Machine-learning estimates, not calculations

1. β-Ga$_{2}$O$_{3}$, Zn substituting for Ga complexed with the O self-interstitial: ML-HSE E$_{b}$ for $\mathrm{Zn_{Ga}}$[-] + $\mathrm{O_{i}}$[0] → ($\mathrm{Zn_{Ga}}$–$\mathrm{O_{i}}$)[-] (energy cost of separating the pair) 0.18 eV
2. gallium phosphide GaP, Br substituting for P complexed with Sc substituting for Ga: surrogate HSE E$_{b}$ for $\mathrm{Br_{P}}$[2+] + $\mathrm{Sc_{Ga}}$[0] → ($\mathrm{Br_{P}}$–$\mathrm{Sc_{Ga}}$)[2+] (energy cost of separating the pair) 0.27 eV
3. aluminum nitride AlN, Cl interstitial defect complexed with a H interstitial defect: estimated HSE E$_{b}$ for neutral pair from neutral constituents (energy cost of separating the pair) 2.55 eV
4. rutile SnO$_{2}$ (space group P4$_{2}$/mnm, no. 136), Ca substituting for Sn complexed with Te substituting for O: ML-HSE E$_{b}$ for neutral pair from neutral constituents (energy cost of separating the pair) 2.94 eV
5. θ-Al2O3 (space group C2/m), P on Al's site next to a vacancy of O: ML-HSE E$_{b}$ for p-type limit, E$_{F}$ = E$_{v}$ (energy cost of separating the pair) -1.67 eV
6. Ge, substitutional In complexed with a Be interstitial defect: surrogate HSE E$_{b}$ for $\mathrm{In_{Ge}}$[-] + $\mathrm{Be_{i}}$[0] → ($\mathrm{In_{Ge}}$–$\mathrm{Be_{i}}$)[-] (energy cost of separating the pair) 0.25 eV
7. baddeleyite-type HfO$_{2}$, Hf vacancy complexed with a Cr interstitial defect: ML-predicted HSE E$_{b}$ for $\mathrm{V_{Hf}}$[4-] + $\mathrm{Cr_{i}}$[+] → ($\mathrm{V_{Hf}}$–$\mathrm{Cr_{i}}$)[3-] (energy cost of separating the pair) 3.23 eV
8. diamond cubic Si (space group Fd-3m), interstitial C next to interstitial Ni: ML-HSE E$_{b}$ for $\mathrm{C_{i}}$[0] + $\mathrm{Ni_{i}}$[0] → ($\mathrm{C_{i}}$–$\mathrm{Ni_{i}}$)[0] (energy cost of separating the pair) 0.88 eV
9. monoclinic indium gallium zinc oxide InGaZnO$_{4}$ (space group P2/m, no. 10), Ba substituting for In complexed with Zr substituting for In, an ordered alloy: estimated HSE E$_{b}$ for $\mathrm{Ba_{In}}$[0] + $\mathrm{Zr_{In}}$[+] → ($\mathrm{Ba_{In}}$–$\mathrm{Zr_{In}}$)[+] (energy cost of separating the pair) 0.25 eV
10. rutile GeO$_{2}$, C substituting for O complexed with P substituting for Ge: ML-predicted HSE E$_{b}$ for neutral pair from neutral constituents (energy cost of separating the pair) 2.6 eV
11. 4H-SiC, Co substituting for Si complexed with F substituting for C: estimated HSE E$_{b}$ for $\mathrm{Co_{Si}}$[-] + $\mathrm{F_{C}}$[+] → ($\mathrm{Co_{Si}}$–$\mathrm{F_{C}}$)[0] (energy cost of separating the pair) 2.65 eV
12. cadmium telluride CdTe, Ga substituting for Cd complexed with Sb substituting for Cd: ML-HSE E$_{b}$ for neutral pair from neutral constituents (energy cost of separating the pair) -0.15 eV
13. β-Si$_{3}$N$_{4}$, P substituting for N complexed with Sr substituting for Si: ML-HSE E$_{b}$ for $\mathrm{P_{N}}$[+] + $\mathrm{Sr_{Si}}$[+] → ($\mathrm{P_{N}}$–$\mathrm{Sr_{Si}}$)[2+] (energy cost of separating the pair) 3.4 eV
14. zinc selenide ZnSe, Al substituting for Zn complexed with Hf substituting for Zn: surrogate HSE E$_{b}$ for $\mathrm{Al_{Zn}}$[+] + $\mathrm{Hf_{Zn}}$[2+] → ($\mathrm{Al_{Zn}}$–$\mathrm{Hf_{Zn}}$)[3+] (energy cost of separating the pair) -0.61 eV
15. cubic Sc$_{2}$O$_{3}$ (space group Ia$\bar{3}$, no. 206), Ca substituting for Sc complexed with Si substituting for Sc: surrogate HSE E$_{b}$ for $\mathrm{Ca_{Sc}}$[+] + $\mathrm{Si_{Sc}}$[+] → ($\mathrm{Ca_{Sc}}$–$\mathrm{Si_{Sc}}$)[2+] (energy cost of separating the pair) 0.62 eV
16. ZrSiO4 (space group I41/amd), C on Si's site next to Cl on O's site: surrogate HSE E$_{b}$ for E$_{F}$ = E$_{v}$ + E$_{g}$/2 (energy cost of separating the pair) 1.37 eV
17. zinc oxide ZnO, Ag substituting for Zn complexed with a F interstitial defect: ML-estimated HSE E$_{b}$ for $\mathrm{Ag_{Zn}}$[0] + $\mathrm{F_{i}}$[+] → ($\mathrm{Ag_{Zn}}$–$\mathrm{F_{i}}$)[+] (energy cost of separating the pair) 0.51 eV
18. zinc-blende SiGe (space group F$\bar{4}$3m, no. 216), F substituting for Ge complexed with N substituting for Si, an ordered alloy: ML-estimated HSE E$_{b}$ for E$_{F}$ = E$_{v}$ + E$_{g}$/2 (energy cost of separating the pair) 2.41 eV
19. 2H-MoS$_{2}$ (space group P6$_{3}$/mmc, no. 194), I substituting for S complexed with a N interstitial defect: estimated HSE E$_{b}$ for $\mathrm{I_{S}}$[+] + $\mathrm{N_{i}}$[-] → ($\mathrm{I_{S}}$–$\mathrm{N_{i}}$)[0] (energy cost of separating the pair) 0.52 eV
20. cuprite (Cu$_{2}$O), Hf substituting for Cu complexed with Mn substituting for Cu: ML-predicted HSE E$_{b}$ for neutral pair from neutral constituents (energy cost of separating the pair) 0.07 eV
21. monoclinic ZrO$_{2}$ (space group P2$_{1}$/c, no. 14), Mo substituting for Zr complexed with a Cr interstitial defect: ML-predicted HSE E$_{b}$ for $\mathrm{Mo_{Zr}}$[0] + $\mathrm{Cr_{i}}$[0] → ($\mathrm{Mo_{Zr}}$–$\mathrm{Cr_{i}}$)[0] (energy cost of separating the pair) 0.66 eV
22. anatase (TiO$_{2}$), Be substituting for Ti complexed with Y substituting for Ti: surrogate HSE E$_{b}$ for $\mathrm{Be_{Ti}}$[2-] + $\mathrm{Y_{Ti}}$[-] → ($\mathrm{Be_{Ti}}$–$\mathrm{Y_{Ti}}$)[3-] (energy cost of separating the pair) 0.07 eV
23. bixbyite In$_{2}$O$_{3}$, Y substituting for In complexed with a Co interstitial defect: ML-predicted HSE E$_{b}$ for $\mathrm{Y_{In}}$[0] + $\mathrm{Co_{i}}$[2+] → ($\mathrm{Y_{In}}$–$\mathrm{Co_{i}}$)[2+] (energy cost of separating the pair) 0.08 eV
24. diamond (C), substitutional Ag complexed with substitutional Mg: estimated HSE E$_{b}$ for $\mathrm{Ag_{C}}$[0] + $\mathrm{Mg_{C}}$[+] → ($\mathrm{Ag_{C}}$–$\mathrm{Mg_{C}}$)[+] (energy cost of separating the pair) 7.55 eV